Q: What does ML-r²SCAN+rVV10 with HSE06 band edges give for Pm-3m NdCd(110) on R-3m SnSb2Te4(0001) (remark: this method failed a lab check; 4f levels left out)?
A: The n-SBH is -0.13 eV.

Q: What does ML-HSE06 + SOC give for the Hg0.25Cd0.75Se0.0625Te0.9375/CdTe interface, coherently strained to (001)-oriented CdTe (remark: this method failed a lab check)?
A: The conduction band offset of CdTe with respect to Hg0.25Cd0.75Se0.0625Te0.9375 is 0.41 eV.

Task: estimate the ML-r²SCAN with HSE06 band edges result for AlSb(001) with a ZrGa overlayer (remark: this method failed a lab check).
Answer: n-SBH 0.95 eV

Task: estimate the ML-r²SCAN with hybrid band edges result for a-Nb0.7Y0.3O2.2/1L-MoSe2 (remark: a learned potential made the glass; this method failed a lab check).
Answer: conduction band offset of Nb0.7Y0.3O2.2 with respect to MoSe2 0.56 eV